Source of all values: a machine-learned model estimating the named method's output, not calculations or measurements. Some random noise has been added.

The entry for the Bi(0001)/bixbyite-type Sc2O3(110) boundary decorated with 3.7 atoms of C per square nanometre (remark: not checked against measurements) records the ML-estimated r2SCAN work of separation after relaxation as about 0.01 J/m2.
The ML-estimated r2SCAN number for the interfacial dopant segregation energy of V3Si on Ge(110) with the Mo_i defect at the interface (remark: an idealized interface) is -3.4 eV.
In this work, the relaxed work of adhesion for Li(110) deposited over Cl at an areal density of 13.8 nm^-2 on Ta2C(0001) (anti-CdI2 structure) (remark: this method has passed no lab check, and failed one on pairs that react) at the ML-estimated r2SCAN+rVV10 level is about 0.4 J/m2.
In ML-estimated r2SCAN, the segregation energy (negative when the best interface site is more stable than a site inside the semiconductor) associated with the IrSi/Si(110) heterointerface hosting interstitial Ag (remark: an idealized interface) is -1.99 eV.
We consider an extra O atom between lattice sites located at the SiGe(001)/Pt3Si (cementite type) boundary (remark: an idealized interface), for which the ML-estimated r2SCAN segregation energy (negative when the best interface site is more stable than a site inside the semiconductor) is about -0.8 eV.
Here the best-site segregation energy for Te substituting for Si at the NiSi/SiGe(110) interface (remark: an idealized interface) is given by ML-estimated r2SCAN as about -1.6 eV.
Modelling the RuAl(110)/Sr-ended orthorhombic perovskite-type SrHfO3(101) interface with 7.5e14 S atoms per square centimetre (remark: not checked against measurements) with ML-estimated r2SCAN, one finds that the relaxed work of separation (impurity left on the energetically preferred surface) is 0.27 J/m².
Result for a layer of NiAl(110) on a substrate of molybdenum disilicide-type MoSi2(001) with 6.5 Mn atoms per square nanometre sandwiched between them (remark: not checked against measurements), ML-estimated r2SCAN level, work of separation (relaxed, with the impurity staying on whichever surface gives the lower energy): about 2.7 J/m².
Result for Cr at a site normally held by Ge paired with an interstitial Li atom at nearest-neighbour distance in SiGe, ordered as zinc blende (the real alloy is random), ML-estimated HSE06 level, defect-pair binding energy (all species neutral, positive for attraction): 1.3 eV.
In the ML-estimated r2SCAN description of a layer of In(101) on a substrate of ScB2(10-11) (aluminium diboride structure) with 3.6 Cl atoms per square nanometre sandwiched between them (remark: not checked against measurements), the film-substrate work of separation (including relaxation, with the impurity remaining on the surface where it is more stable) is 0.5 J/m².
